Estimated by a model fitted to DFT

At the surrogate HSE06 level, a complex of Fe on the Ti site and interstitial H in anatase TiO2 (space group I41/amd) (remark: shallow levels aren't counted) shows a charge transition level (+2/+1) below the conduction band minimum of 2.69 eV.

According to ML-r2SCAN, the -1 state of B_Mg with a neighbouring V_Mg in MgO (rock-salt) has a kinetic barrier to long-range diffusion of 2.17 eV.

At the ML-predicted HSE06 level, the Al_Mo substitutional defect as a nearest neighbour of an extra C atom between lattice sites in 2H-MoS2 (space group P63/mmc) shows a pair binding energy (Al_Mo(-2) + C_i(+1) → Al_Mo–C_i(-1)) of 2.87 eV.

According to surrogate HSE06, substitutional Sr on the Hf site in the first coordination shell of Al occupying one Hf site in HfZrO4 (space group Pc) (an ordered alloy) has a binding energy (Fermi level at the host's own trapped hole's level) of 0.66 eV.

According to ML-estimated DFT-HSE06, Nb substituting for Al paired with vanadium in an interstitial position in wurtzite aluminium nitride (space group P63mc) (remark: shallow levels aren't counted) has a charge-state transition level (4+/3+) referenced to the VBM of 1.86 eV.

According to ML-estimated HSE06, the nearest-neighbour configuration of the N_i defect and the H_i defect in α-quartz SiO2 (space group P3221) (remark: shallow levels aren't counted) has a +1/0 charge-state transition energy above the VBM of 1.51 eV.

At the ML-estimated HSE06 level, a complex of substitutional Ca on the Al site and Te on the As sublattice at nearest-neighbour separation in zinc-blende AlAs shows a binding energy with the Fermi level at mid-gap of 0.57 eV.

At the ML-HSE06 level, the C_O-I_O pair in β-Ga2O3 (remark: shallow levels aren't counted) shows a (+5/+3) level measured from the valence band maximum of 1.85 eV.

At the surrogate HSE06 level, the H_i defect and Co at an interstitial site side by side in h-BN (remark: shallow levels aren't counted) shows a transition level above valence band (+3/+2) of 0.18 eV.

At the estimated HSE06 level, the nearest-neighbour configuration of an extra Co atom between lattice sites and substitutional Lu on the Al site in theta-Al2O3 shows a binding energy (positive if they attract) (Lu_Al(0) + Co_i(+2) → Lu_Al–Co_i(+2)) of 0.1 eV.

At the ML-predicted HSE06 level, a nearest-neighbor pair of an O vacancy and a Ba_Ge substitution in rutile GeO2 (remark: shallow levels aren't counted) shows a 0/-2 thermodynamic level below the CBM of 0.17 eV.

According to ML-HSE06, Ag replacing a Ga atom paired with a Li interstitial in zinc-blende GaSb has a complex binding energy, Ag_Ga(-1) + Li_i(+1) → Ag_Ga–Li_i(0) of 0.44 eV.